Machine-learning estimates, not calculations

We ran surrogate r2SCAN+rVV10 on a RuAl(100)/Ag2O(100) stack (remark: this method failed a lab check: work of separation) and found that its work of separation is 3.97 J/m².
We ran surrogate r2SCAN+rVV10 on a HgF2(110)/GaAs(110) stack and found that its work of separation is 2.02 J/m².
We ran surrogate r2SCAN+rVV10 on a V2AlC(0001)/LiPb(10-11) stack and found that its work of separation is 2.76 J/m².
When I-42d CuPN2(100) on F-43m InAs(111)A is calculated with surrogate r2SCAN+rVV10, the work of separation is 1.77 J/m².
We ran surrogate r2SCAN+rVV10 on Pm-3m FeNi3(110) on Pbcn V2C(010) and found that its work of separation is 4.56 J/m².
When a Nb2GaC(0001)/HfS2(0001) stack is calculated with surrogate r2SCAN+rVV10 (remark: this method failed a lab check: work of separation), the work of separation is 2.23 J/m².
We ran surrogate r2SCAN+rVV10 on an Er(10-10)/TiN(100) stack and found that its work of separation is 2.46 J/m².
When Pm-3n V3Ge(100) on P-62m Pt2Ge(10-11) is calculated with surrogate r2SCAN+rVV10, the work of separation is 4.4 J/m².
We ran surrogate r2SCAN+rVV10 on a Re(0001)/ThRh3(100) stack and found that its work of separation is 5.03 J/m².
We ran surrogate r2SCAN+rVV10 on P-3m1 HfTe2(0001) on Pmn21 AgCd2GaS4(100) (remark: this method failed a lab check: work of separation) and found that its work of separation is 0.26 J/m².
When P63/mmc Zn(0001) on R-3m RbErO2(0001) is calculated with surrogate r2SCAN+rVV10 (remark: this method failed a lab check: work of separation), the work of separation is 0.34 J/m².
When an orthorhombic BaTiO3(010)/CaF2(110) stack is calculated with surrogate r2SCAN+rVV10, the work of separation is 1.2 J/m².
We ran surrogate r2SCAN+rVV10 on a V2C(111)/HfTe2(0001) stack and found that its work of separation is 1.61 J/m².
When a CoCr2O4(100)/Co3O4(100) stack is calculated with surrogate r2SCAN+rVV10, the work of separation is 3.91 J/m².
We ran surrogate r2SCAN+rVV10 on a SnF3(100)/NaI(100) stack and found that its work of separation is 0.35 J/m².
When an YPd3(111)/trigonal GeO2(10-10) stack is calculated with surrogate r2SCAN+rVV10 (remark: this method failed a lab check: work of separation), the work of separation is 3.09 J/m².
We ran surrogate r2SCAN+rVV10 on a Ni(111)/BiO2(11-1) stack (remark: this method failed a lab check: work of separation) and found that its work of separation is 2.31 J/m².
We ran surrogate r2SCAN+rVV10 on a PtIn2(111)/RbF(100) stack (remark: this method failed a lab check: work of separation) and found that its work of separation is 0.47 J/m².
We ran surrogate r2SCAN+rVV10 on a ZrC(100)/WSi2(001) stack and found that its work of separation is 4.25 J/m².
When F-43m CdTe(100) on P63/mmc MoS2(0001) is calculated with surrogate r2SCAN+rVV10, the work of separation is 0.25 J/m².
When a DyH2(111)/Be(0001) stack is calculated with surrogate r2SCAN+rVV10, the work of separation is 2.11 J/m².
We ran surrogate r2SCAN+rVV10 on a LiAlSi(100)/tetragonal BaTiO3(100) stack and found that its work of separation is 2.19 J/m².
When a LaRh2(100)/Hf2Si(101) stack is calculated with surrogate r2SCAN+rVV10, the work of separation is 3.97 J/m².
We ran surrogate r2SCAN+rVV10 on a cubic ZnS(111)B/hexagonal BN(0001) stack and found that its work of separation is 0.36 J/m².
We ran surrogate r2SCAN+rVV10 on a BaBr2(001)/SiC2N4(111) stack and found that its work of separation is 0.74 J/m².
When an Ag(100)/LiPd(0001) stack is calculated with surrogate r2SCAN+rVV10, the work of separation is 2.38 J/m².
When a HfMo2(111)/BAs(110) stack is calculated with surrogate r2SCAN+rVV10 (remark: this method failed a lab check: work of separation), the work of separation is 3.64 J/m².
When an Y4C5(010)/1T'-MoTe2(001) stack is calculated with surrogate r2SCAN+rVV10, the work of separation is 1.58 J/m².
When a HfIr3(111)/Cu(100) stack is calculated with surrogate r2SCAN+rVV10, the work of separation is 3.91 J/m².
We ran surrogate r2SCAN+rVV10 on a Cu3VS4(100)/Ba4Sb2O(001) stack and found that its work of separation is 1.28 J/m².
We ran surrogate r2SCAN+rVV10 on a CoGa3(001)/FeAl3Si2(100) stack and found that its work of separation is 2.67 J/m².
We ran surrogate r2SCAN+rVV10 on a SrSnO3(010)/AgAlS2(101) stack and found that its work of separation is 1.51 J/m².